Estimates from a network trained on simulations for materials that may not exist.

According to ML-r2SCAN, ScNi12B6 in Cmc21 has an estimated band-gap energy of 0.00 eV. According to ML-r2SCAN with HSE06's shift, Al19.8Ge8.4Si8.4O63.4 glass (remark: a learned potential made the glass; this method failed a lab check) has an estimated E_Tauc of 5.02 eV.